Values estimated by a neural network for materials that may not exist:

ML-r²SCAN gives SrAg₂InAl (I-4m2) an elastic constant C11 of 82 GPa. ML-r²SCAN gives Mg₃Rh₂Pd₄ (C2/m) an elastic constant C11 of 202 GPa. ML-r²SCAN predicts that YInP₂ (P3m1) has an elastic constant C11 of 119 GPa. ML-r2SCAN+rVV10 predicts that Hf₅VTe₁₃ (C222₁) has an elastic constant C11 of 70 GPa. ML-r²SCAN predicts that BaSc2Ga7Au5 (P-6c2) has an elastic constant C11 of 135 GPa. ML-r²SCAN predicts that Sc₄Ba₃Sn (Imm2) has an elastic constant C11 of 50 GPa. ML-r2SCAN+rVV10 gives La₃AuS₆ (P-1) an elastic constant C11 of 90 GPa. ML-r²SCAN predicts that Ti₃RhSi₂ (Cmmm) has an elastic constant C11 of 227 GPa.